Approximate values from a learned model (not first-principles results):

Crystal & Functional & Remark & Result \\
\hline
monoclinic ScAl₃N₄(010) [wurtzite (11-20)]/tetragonal BaTe₃(100) heterojunction & ML-r2SCAN+rVV10 with HSE06 band edges & - & valence band offset ΔEv (positive if lower in BaTe₃) -1.5 eV \\
Fm-3m PbSe(111) on Pm-3m BaSnO3(100) & ML-r2SCAN+rVV10 with HSE06 band edges & - & valence band offset ΔEv (positive if lower in BaSnO₃) 2.6 eV \\
F-43m ZnS(110) on I-42m Cu2ZnGeS4(001) & ML-r2SCAN+rVV10 with HSE06 band edges & - & valence band offset ΔEv (positive if lower in Cu₂ZnGeS₄) -1.8 eV \\
rhombohedral NaScO₂(0001)/perovskite YScO₃(001) heterojunction & ML-r2SCAN+rVV10 with HSE06 band edges & - & valence band offset ΔEv (positive if lower in YScO₃) 0.9 eV \\
tetragonal HfO₂(100)/orthorhombic LaGaO₃(001) heterojunction, coincidence cell 2 & ML-r2SCAN+rVV10 with HSE06 band edges & - & valence band offset ΔEv (positive if lower in LaGaO₃) 0.1 eV \\
orthorhombic LaFeO₃(100)/orthorhombic Ca₂Ge(011) heterojunction & ML-r2SCAN+rVV10 with HSE06 band edges & - & valence band offset ΔEv (positive if lower in Ca₂Ge) -2.9 eV \\
hexagonal AgCoO₂(101̄0)/orthorhombic AgCuS(100) heterojunction & ML-r2SCAN+rVV10 with HSE06 band edges & - & valence band offset ΔEv (positive if lower in AgCuS) -1.3 eV \\
cubic Si(100)/monoclinic Al₂O₃(100) heterojunction & ML-r2SCAN+rVV10 with HSE06 band edges & - & valence band offset ΔEv (positive if lower in Al₂O₃) 3.9 eV \\
tetragonal PbTiO₃(100)/orthorhombic PtF₄(110) heterojunction & ML-r2SCAN+rVV10 with HSE06 band edges & - & valence band offset ΔEv (positive if lower in PtF₄) 1.0 eV \\
trigonal SrZn₂As₂(0001)/orthorhombic NiFe₂O₄(011) [spinel (111)] heterojunction, coincidence cell 3 & ML-r2SCAN+rVV10 with HSE06 band edges & - & valence band offset ΔEv (positive if lower in NiFe₂O₄) 1.5 eV \\
γ-Li₃PO₄(100)/anti-Ruddlesden-Popper Ca₄P₂O(001) heterojunction, coincidence cell 2 & ML-r2SCAN+rVV10 with HSE06 band edges & - & valence band offset ΔEv (positive if lower in Ca₄P₂O) -4.4 eV \\
tetragonal BaHfN₂(001)/orthorhombic BaMgF₄(010) heterojunction & ML-r2SCAN+rVV10 with HSE06 band edges & - & valence band offset ΔEv (positive if lower in BaMgF₄) 6.7 eV \\
orthorhombic AlInN₂(100) [wurtzite (11-20)]/hexagonal LaSeF(101̄0) heterojunction & ML-r2SCAN+rVV10 with HSE06 band edges & - & valence band offset ΔEv (positive if lower in LaSeF) -0.3 eV \\
cubic AlP(110)/cubic SrS(100) heterojunction, coincidence cell 2 & ML-r2SCAN+rVV10 with HSE06 band edges & - & valence band offset ΔEv (positive if lower in SrS) 0.5 eV \\
tetragonal BaO₂(001)/orthorhombic LaInO₃(100) heterojunction & ML-r2SCAN+rVV10 with HSE06 band edges & - & valence band offset ΔEv (positive if lower in LaInO₃) 0.6 eV \\
I222 Ag2BaSnSe4(001) on P-3m1 SnS2(0001) & ML-r2SCAN+rVV10 with HSE06 band edges & - & valence band offset ΔEv (positive if lower in SnS₂) 2.1 eV \\
Pnnm OsP2(101) on I-42d ZnCN2(100) & ML-r2SCAN+rVV10 with HSE06 band edges & - & valence band offset ΔEv (positive if lower in ZnCN₂) 1.8 eV \\
orthorhombic FeSe₂(101)/rhombohedral Ga₂O₃(0001) heterojunction & ML-r2SCAN+rVV10 with HSE06 band edges & - & valence band offset ΔEv (positive if lower in Ga₂O₃) 1.7 eV \\
hexagonal InN(101̄0)/cubic CaF₂(111) heterojunction & ML-r2SCAN+rVV10 with HSE06 band edges & - & valence band offset ΔEv (positive if lower in CaF₂) 4.4 eV \\
zinc-blende BeTe(111)B/monoclinic Cu₂GeS₃(010) heterojunction & ML-r2SCAN+rVV10 with HSE06 band edges & - & valence band offset ΔEv (positive if lower in Cu₂GeS₃) -0.1 eV \\
monoclinic As₂Se₃(010)/perovskite NdGaO₃(001) heterojunction & ML-r2SCAN+rVV10 with HSE06 band edges & 4f levels left out & valence band offset ΔEv (positive if lower in NdGaO₃) 1.9 eV \\
P6322 BaAl2O4(0001) on Pmn21 AgCd2GaS4(110) & ML-r2SCAN+rVV10 with HSE06 band edges & - & valence band offset ΔEv (positive if lower in AgCd₂GaS₄) -1.6 eV \\
monoclinic LaTaO₄(001)/tetragonal SnO₂(100) heterojunction, coincidence cell 2 & ML-r2SCAN+rVV10 with HSE06 band edges & - & valence band offset ΔEv (positive if lower in SnO₂) 0.3 eV \\
hexagonal CdSe(101̄0)/tetragonal ZnP₂(001) heterojunction & ML-r2SCAN+rVV10 with HSE06 band edges & - & valence band offset ΔEv (positive if lower in ZnP₂) -0.4 eV \\